Machine-learning estimates, not calculations

Task: estimate the ML-HSE06 result for the (Pd_C + Hᵢ) complex in zincblende SiC (remark: shallow levels aren't counted).
Answer: (+1/0) level relative to the valence band maximum 1.02 eV

Task: estimate the surrogate HSE06 result for interstitial C next to interstitial Co in zinc-blende ZnS (F-43m).
Answer: binding energy (positive means attraction) for Cᵢ′ + Coᵢ• → (Cᵢ–Coᵢ)× 1.45 eV

Q: What does surrogate HSE06 give for the complex formed by sodium at the zinc position and boron at the zinc position in IGZO (P2/m) (ordered alloy structure)?
A: The binding energy (positive means attraction) for n-type limit, EF = Ec is 0.67 eV.

Q: What does surrogate HSE06 give for the (Ba_Ga + Ga_Sb) complex in GaSb-I (remark: shallow levels aren't counted)?
A: The (-1/-2) level relative to the valence band maximum is 0.59 eV.